At the ML-r²SCAN+D3 level, Ga-Se-S glass (42 at.% Se and 11 at.% S, balance Ga) (remark: a learned potential made the glass) shows a predicted band gap excluding tail states of 2.14 eV. According to ML-DFT-r2SCAN, amorphous Al62Se38 oxide (remark: a learned potential made the glass) has a predicted E_gap (incl. tail states) of 3.46 eV. According to ML-DFT-HSE06, S-Ge-Si glass (18 at.% Ge and 9 at.% Si, balance S) (remark: a learned potential made the glass) has a predicted band gap excluding tail states of 3.25 eV. At the ML-DFT-r2SCAN level, silicon titanium oxide glass (Si0.62Ti0.38O2) (remark: a learned potential made the glass) shows a predicted E_gap (incl. tail states) of 3.36 eV. At the ML-DFT-r2SCAN level, amorphous As49Al41Y7Sr3 oxide (remark: a learned potential made the glass) shows a predicted E_gap (incl. tail states) of 3.68 eV. At the ML-DFT-r2SCAN level, amorphous Al33La28Sc22Ge17 oxide (remark: a learned potential made the glass) shows a predicted E_gap (incl. tail states) of 4.12 eV. At the ML-DFT-r2SCAN level, amorphous Sb60Ta40 oxide (remark: a learned potential made the glass) shows a predicted E_gap (incl. tail states) of 2.96 eV. According to ML-DFT-HSE06, amorphous La48Si22Al21Ta9 oxide (remark: a learned potential made the glass) has a predicted E_gap (incl. tail states) of 5.46 eV. According to ML-r²SCAN+D3, amorphous Ga20Ta8Te72 (remark: a learned potential made the glass) has a predicted band gap excluding tail states of 1.05 eV. At the ML-r²SCAN+D3 level, amorphous As28Si5Se51S16 (remark: a learned potential made the glass) shows a predicted band gap excluding tail states of 1.84 eV. At the ML-DFT-r2SCAN level, amorphous As59Al27Y14 oxide (remark: a learned potential made the glass) shows a predicted E_gap (incl. tail states) of 3.67 eV. According to ML-DFT-HSE06, Se-Ge-As glass (18 at.% Ge and 15 at.% As, balance Se) (remark: a learned potential made the glass) has a predicted band gap excluding tail states of 2.36 eV. At the ML-DFT-HSE06 level, scandium silicon tantalum titanium oxide glass (Si/(Sc+Si+Ta+Ti) = 0.33, Ta/(Sc+Si+Ta+Ti) = 0.15, Ti/(Sc+Si+Ta+Ti) = 0.08) (remark: a learned potential made the glass) shows a predicted E_gap (incl. tail states) of 4.81 eV. At the ML-DFT-r2SCAN level, silicon magnesium yttrium oxide glass (Mg/(Si+Mg+Y) = 0.33, Y/(Si+Mg+Y) = 0.19) (remark: a learned potential made the glass) shows a predicted E_gap (incl. tail states) of 4.49 eV. According to ML-DFT-HSE06, amorphous Ge65La19Al16 oxynitride with 10% N (remark: a learned potential made the glass) has a predicted E_gap (incl. tail states) of 4.27 eV. At the ML-DFT-r2SCAN level, Si27.6La3.4Sc3.4O65.5 glass (remark: a learned potential made the glass) shows a predicted E_gap (incl. tail states) of 4.50 eV. According to ML-DFT-HSE06, SiYTiON glass (23.7 at.% Si, 6.7 at.% Y, 4.9 at.% Ti, 59.5 at.% O and 5.2 at.% N) (remark: a learned potential made the glass) has a predicted E_gap (incl. tail states) of 3.99 eV. According to ML-r²SCAN+D3, Te-Se-As-S glass (30 at.% Se, 18 at.% As and 14 at.% S, balance Te) (remark: a learned potential made the glass) has a predicted band gap excluding tail states of 1.19 eV. According to ML-DFT-HSE06, Te-Ga-Si glass (10 at.% Ga and 6 at.% Si, balance Te) (remark: a learned potential made the glass) has a predicted band gap excluding tail states of 1.26 eV. According to ML-DFT-HSE06, SiTaTiON glass (23.2 at.% Si, 10.2 at.% Ta, 1.8 at.% Ti, 44.1 at.% O and 20.8 at.% N) (remark: a learned potential made the glass) has a predicted E_gap (incl. tail states) of 3.24 eV. At the ML-DFT-HSE06 level, amorphous Si83Y9Al8 oxynitride with 12% N (remark: a learned potential made the glass) shows a predicted E_gap (incl. tail states) of 5.05 eV. At the ML-DFT-r2SCAN level, germanium magnesium yttrium oxide glass (Mg/(Ge+Mg+Y) = 0.35, Y/(Ge+Mg+Y) = 0.1) (remark: a learned potential made the glass) shows a predicted E_gap (incl. tail states) of 3.64 eV. At the ML-DFT-r2SCAN level, amorphous Mg58As42 oxide (remark: a learned potential made the glass) shows a predicted E_gap (incl. tail states) of 3.53 eV. According to ML-DFT-HSE06, amorphous Al53La37Ge10 oxide (remark: a learned potential made the glass) has a predicted E_gap (incl. tail states) of 5.22 eV.